Surrogate-model predictions

At the ML-r2SCAN+rVV10 level, Cmcm LaRh(010) on Pm-3m PdCu3(100) shows a work of separation W_sep of 2.52 J/m2. According to ML-r2SCAN+rVV10, the YNiBi(100)/monoclinic HfO₂(111̄) interface has a work of separation W_sep of 1.34 J/m2. According to ML-r2SCAN+rVV10, Pm-3m MgAu(111) on R-3c Al2O3(0001) (remark: this method failed a lab check: work of separation) has a work of separation W_sep of 2.55 J/m2. At the ML-r2SCAN+rVV10 level, the Mo₃Ga(100)/ferroelectric orthorhombic HfO₂(110) interface (remark: this method failed a lab check: work of separation) shows a work of separation W_sep of 2.69 J/m2. At the ML-r2SCAN+rVV10 level, Fm-3m Pd(111) on Cmcm Fe3Al2Si4(021) shows a work of separation W_sep of 4.48 J/m2. At the ML-r2SCAN+rVV10 level, the In₄Te₃(010)/CaCl₂(110) interface shows a work of separation W_sep of 0.2 J/m2. According to ML-r2SCAN+rVV10, the Na(110)/NiS(022̄1) interface has a work of separation W_sep of 1.77 J/m2. At the ML-r2SCAN+rVV10 level, the Ru(0001)/GdNbO₄(010) interface (remark: this method failed a lab check: work of separation) shows a work of separation W_sep of 1.13 J/m2. According to ML-r2SCAN+rVV10, the Zr₅Si₃(101̄0)/orthorhombic BaTiO₃(010) interface (remark: this method failed a lab check: work of separation) has a work of separation W_sep of 2.38 J/m2. At the ML-r2SCAN+rVV10 level, P212121 BaSiO3(001) on P42/mnm SnO2(100) shows a work of separation W_sep of 1.08 J/m2. At the ML-r2SCAN+rVV10 level, the cubic CdSe(110)/PbS(110) interface shows a work of separation W_sep of 0.87 J/m2. At the ML-r2SCAN+rVV10 level, a film of Rh(111) on OsB₂(210) (remark: this method has passed no lab check, and failed one on pairs that react) shows a work of separation W_sep of 4.15 J/m2. According to ML-r2SCAN+rVV10, the YCuS₂(100)/La₂O₂S(011̄1) interface has a work of separation W_sep of 0.76 J/m2. At the ML-r2SCAN+rVV10 level, the Ge(111)/AlF₃(011̄2) interface shows a work of separation W_sep of 0.58 J/m2. At the ML-r2SCAN+rVV10 level, the PdGa(100)/TaAs(001) interface shows a work of separation W_sep of 3.91 J/m2. According to ML-r2SCAN+rVV10, Pnma SrZrO3(001) on Fd-3m Mg2GeO4(110) has a work of separation W_sep of 3.1 J/m2. At the ML-r2SCAN+rVV10 level, the CoGa₃(111)/Au(110) interface shows a work of separation W_sep of 2.37 J/m2. At the ML-r2SCAN+rVV10 level, the TiB₂(0001)/B₆As(0001) interface (remark: this method failed a lab check: work of separation) shows a work of separation W_sep of 5.59 J/m2. At the ML-r2SCAN+rVV10 level, the Ir(111)/CaH₂(100) interface (remark: this method failed a lab check: work of separation) shows a work of separation W_sep of 2.6 J/m2. According to ML-r2SCAN+rVV10, the PdCu₃(110)/Cr₃C₂(001) interface has a work of separation W_sep of 3.76 J/m2. At the ML-r2SCAN+rVV10 level, the Cu₃Au(110)/cubic C(110) interface (remark: this method failed a lab check: work of separation) shows a work of separation W_sep of 3.45 J/m2. At the ML-r2SCAN+rVV10 level, the HoS(100)/Cu₂ZnSnS₄(100) interface (remark: this method failed a lab check: work of separation) shows a work of separation W_sep of 1.27 J/m2. At the ML-r2SCAN+rVV10 level, the SrHg(110)/Tb₂O₂Te(103) interface (remark: this method failed a lab check: work of separation) shows a work of separation W_sep of 1.06 J/m2. At the ML-r2SCAN+rVV10 level, Pm-3m NbRh3(110) on I4/mmm NbPd3(112) shows a work of separation W_sep of 4.15 J/m2.